Estimates, from a fitted model

# ML-estimated cell parameter c [ångströms]; ML-estimated bulk modulus [GPa]; ML-estimated melting point [K]; ML-estimated highest Γ-point phonon frequency [cm⁻¹]
CoGeTeO6 (P321, No. 150) = 6.2, 149, 1389, 770
TbB2Rh2C (I4/mmm) = 9.4, 200, 2026, 1115
Rb2SCl6 (P-3m1) = 8.1, 16.0, 760, 384
LaGe3Pd2 (P6/mmm, No. 191) = 6.2, 112, 1387, 240
PrCrSi3 (praseodymium chromium silicide) (P63/mmc, No. 194) = 6.3, 101, 1551, 423
N2F3O12 (R-3, No. 148) = 9.5, 9.5, 229, 1906
Na4Rb3B7O14 (P3121, No. 152) = 8.0, 40.6, 1139, 1532
Fe0.9207Os0.1023Sb (iron osmium antimonide) (P63/mmc, No. 194) = 7.6, 98, 1283, 269
intermetallic LaGa0.75Au0.25Ni4 (P6/mmm, No. 191) = 6.4, 128, 1484, 279
S0.06Te0.94O2 (P43212, No. 96) = 9.8, 49.8, 943, 898
Ba(ReO4)2 (P-3m1) = 10.4, 26.3, 947, 1018
RbFeW2O8 (P-3m1, No. 164) = 7.5, 36.3, 1348, 1007
Mn2CoMoO6 (manganese cobalt molybdenum oxide) (R3, No. 146) = 14.5, 117, 1400, 744
LiCdSb (lithium cadmium antimonide) (P4/nmm, No. 129) = 6.2, 41.1, 965, 238
intermetallic K2Zn3Sn3 (P-6m2, No. 187) = 11.2, 30.7, 775, 207
intermetallic AlPt8 (I4/mmm, No. 139) = 4.43, 275, 1857, 237
intermetallic YRh2Bi (I4/mmm, No. 139) = 7.9, 128, 1646, 198
Cs5V5FeBr6O13 (P4/nmm) = 9.3, 23.0, 868, 930
KHg4N3 (potassium mercury nitride) (R-3m, No. 166) = 15.0, 48.8, 795, 529
AlAs0.5Sb0.5O3 (R-3) = 12.9, 43.4, 1165, 872
CoGeTa4 (P4/mcc) = 5.2, 230, 2262, 307
KVCl3 (potassium vanadium chloride) (P63/mmc, No. 194) = 6.8, 22.5, 997, 325
Ce2.9Sm0.1Ag0.81SnS7 (P63, No. 173) = 6.1, 61, 1641, 369
SrSm2ZnS5 (I4/mcm) = 13.2, 67, 1646, 363
Cs2.97Bi0.03CoCl5 (cesium bismuth cobalt chloride) (I4/mcm, No. 140) = 13.3, 14.8, 811, 274
Lu0.31Pr0.69VO4 (lutetium praseodymium vanadium oxide) (I41/amd, No. 141) = 6.4, 119, 1979, 896
Ca4NaAl2B8Cl3O18 (P42nm) = 6.5, 80, 1448, 1485
Li2RhCl6 (lithium rhodium chloride) (P42/mnm, No. 136) = 10.5, 22.9, 633, 380
EuAl9Ni2 (P6/mmm) = 5.5, 88, 1398, 393
PRhIr (P4/nmm, No. 129) = 4.77, 260, 1758, 411
GdAgBaP2 (P-3m1) = 8.8, 59, 1615, 284
Li1.088Na0.272Pt0.79N (lithium sodium platinum nitride) (P6/mmm, No. 191) = 5.6, 90, 1224, 716